CaZr2Ga2TeO7 (R-3, rhombohedral) was studied in ML-HSE06, where its static k value equals 14.5.
rubidium disilicate (Pbcn, orthorhombic) was studied in ML-r²SCAN, where its static k value equals 5.97.
Within ML-r²SCAN, AlTiTaO6 (P321, trigonal) is found to have a static k value of 41.2.
silver gallium sulfide (I-42d, tetragonal) was studied in ML-r²SCAN, where its static k value equals 9.0.
Within ML-r²SCAN, Na2CeN2 (P-3m1, trigonal) is found to have a static k value of 24.4.
Cd2Ni3Ge7O17 (P-1, triclinic) was studied in ML-r²SCAN+U and HSE06, where its static k value equals 11.6.
Sr3ZnB5O10(PO4) (Pmn21, orthorhombic) was studied in ML-r²SCAN, where its static k value equals 8.3.
KNpVO6 (C2) was studied in ML-r²SCAN, where its static k value equals 10.0.